In2SnO5 (space group C2/c) | ML-r2SCAN | shear modulus 70 GPa